Surrogate-model predictions:

Ni host with V solute at T = 450 K
functional: ML-r²SCAN
segregation free energy at grain boundaries (ΔF_seg): -0.20 eV

Co host with Tc solute at T = 500 K
functional: ML-r²SCAN
segregation free energy at grain boundaries (ΔF_seg): -0.24 eV

Al host with W solute at T = 900 K
functional: ML-r²SCAN
segregation free energy at grain boundaries (ΔF_seg): -0.34 eV

F in Al at 550 K
functional: ML-r²SCAN
segregation free energy at grain boundaries (ΔF_seg): -0.76 eV

Ni host with Nb solute at T = 400 K
functional: ML-r²SCAN
segregation free energy at grain boundaries (ΔF_seg): -0.62 eV

Pt host with Fe solute at T = 600 K
functional: ML-r²SCAN
segregation free energy at grain boundaries (ΔF_seg): 0.08 eV

Ru host with Li solute at T = 550 K
functional: ML-r²SCAN
segregation free energy at grain boundaries (ΔF_seg): -0.51 eV

Rh host with P solute at T = 550 K
functional: ML-r²SCAN
segregation free energy at grain boundaries (ΔF_seg): -1.49 eV

Ru host with Sn solute at T = 400 K
functional: ML-r²SCAN
segregation free energy at grain boundaries (ΔF_seg): -0.71 eV

Ag host with Pb solute at T = 600 K
functional: ML-r²SCAN
segregation free energy at grain boundaries (ΔF_seg): -0.30 eV

S in Ta at 850 K
functional: ML-r²SCAN
segregation free energy at grain boundaries (ΔF_seg): -2.30 eV

Ag host with Li solute at T = 450 K
functional: ML-r²SCAN
segregation free energy at grain boundaries (ΔF_seg): -0.09 eV

Mo host with Hg solute at T = 400 K
functional: ML-r²SCAN
segregation free energy at grain boundaries (ΔF_seg): -1.33 eV

Ge in Pd at 800 K
functional: ML-r²SCAN
segregation free energy at grain boundaries (ΔF_seg): -0.58 eV

Ta host with As solute at T = 450 K
functional: ML-r²SCAN
segregation free energy at grain boundaries (ΔF_seg): -1.43 eV

Ti host with V solute at T = 700 K
functional: ML-r²SCAN
segregation free energy at grain boundaries (ΔF_seg): -0.24 eV

Cu host with Ge solute at T = 900 K
functional: ML-r²SCAN
segregation free energy at grain boundaries (ΔF_seg): -0.37 eV

Ti host with P solute at T = 800 K
functional: ML-r²SCAN
segregation free energy at grain boundaries (ΔF_seg): -0.66 eV

Tl in Rh at 750 K
functional: ML-r²SCAN
segregation free energy at grain boundaries (ΔF_seg): -0.79 eV

Ru host with Ca solute at T = 650 K
functional: ML-r²SCAN
segregation free energy at grain boundaries (ΔF_seg): -1.15 eV

Mo host with Sn solute at T = 500 K
functional: ML-r²SCAN
segregation free energy at grain boundaries (ΔF_seg): -0.94 eV

Rh host with Zn solute at T = 550 K
functional: ML-r²SCAN
segregation free energy at grain boundaries (ΔF_seg): -0.24 eV

Pt host with W solute at T = 800 K
functional: ML-r²SCAN
segregation free energy at grain boundaries (ΔF_seg): -0.02 eV

Al host with Be solute at T = 550 K
functional: ML-r²SCAN
segregation free energy at grain boundaries (ΔF_seg): -0.38 eV